Neural-network predictions for materials that may not exist.

La9Zn4Co6Ir4 (#164)
functional: ML-r2SCAN
elastic constant (C12): 65 GPa

Fe4RhPt4B (#5)
functional: ML-r2SCAN
elastic constant (C12): 174 GPa

Bi6IrHf (#12)
functional: ML-r²SCAN+rVV10
elastic constant (C12): 38 GPa

YZnSn (#186)
functional: ML-r2SCAN
elastic constant (C12): 54 GPa

VIn2Co3Mo6Pd9 (P4/mmm)
functional: ML-r2SCAN
elastic constant (C12): 95 GPa

Sc4Rh2CuAg (#166)
functional: ML-r2SCAN
elastic constant (C12): 95 GPa

PtCu2Zn4 (#139)
functional: ML-r2SCAN
elastic constant (C12): 105 GPa

CH7CuN9 (C2/c)
functional: ML-r²SCAN+rVV10
elastic constant (C12): 19 GPa

K7Mn8Ge16HO48 (#15)
functional: ML-r²SCAN+U
elastic constant (C12): 48 GPa

Sc2TeO6 (#136)
functional: ML-r2SCAN
elastic constant (C12): 173 GPa

Ti2V8Cr3Ga3Ni12 (#160)
functional: ML-r2SCAN
elastic constant (C12): 123 GPa

Nd2Se2S (#160)
functional: ML-r²SCAN+rVV10 and r²SCAN
elastic constant (C12): 55 GPa